Output of a DFT surrogate for real and hypothetical materials:

| Compound | Method | Remark | Young's modulus [GPa] |
|---|---|---|---|
| non-crystalline Te81Sb16Se3 | ML-r2SCAN+rVV10 | a learned potential made the glass | 20.2 |
| non-crystalline In2O3-SnO2-WO3 (molar ratio 63.9:18:18) | ML-r2SCAN+rVV10 | a learned potential made the glass | 101 |
| amorphous Zr87La8W5 oxide | ML-r2SCAN+rVV10 | a learned potential made the glass | 127 |
| a-Co82Ta10Si8 | ML-r2SCAN | a learned potential made the glass; the modulus is about 15% above a fully relaxed glass's | 169 |
| amorphous Ta78Ca13P9 oxide | ML-r2SCAN+rVV10 | a learned potential made the glass | 82 |
| non-crystalline C44H56 (ρ = 2.168 g/cm³) | ML-r2SCAN+rVV10 | a learned potential made the glass | 241 |
| non-crystalline WO3–TiO2–BaO–SiO2 (44 mol% WO3, 29 mol% TiO2, 20 mol% BaO, 7 mol% SiO2) | ML-r2SCAN+rVV10 | a learned potential made the glass | 47.6 |
| non-crystalline Se62Ge20Fe10Te8 | ML-r2SCAN+rVV10 | a learned potential made the glass | 16.7 |
| non-crystalline Sc0.4Al0.31Zn0.29O0.94N0.28 | ML-r2SCAN+rVV10 | a learned potential made the glass | 131 |
| a-Co81Nb12Mo7 | ML-r2SCAN | a learned potential made the glass; the modulus is about 15% above a fully relaxed glass's | 160 |
| amorphous Si7Ge11Se34Te48 | ML-r2SCAN+rVV10 | a learned potential made the glass | 16.1 |
| non-crystalline Al2O3-MgO (molar ratio 70.9:29.1) | ML-r2SCAN+rVV10 | a learned potential made the glass | 150 |
| non-crystalline Al0.65Si0.35O0.93N0.5 | ML-r2SCAN+rVV10 | a learned potential made the glass | 171 |
| amorphous As14Ge17S69 | ML-r2SCAN+rVV10 | a learned potential made the glass | 12.8 |
| amorphous Ta43Hf42Nb15 oxide | ML-r2SCAN+rVV10 | a learned potential made the glass | 107 |
| non-crystalline Se75Ge21S4 | ML-r2SCAN+rVV10 | a learned potential made the glass | 12.7 |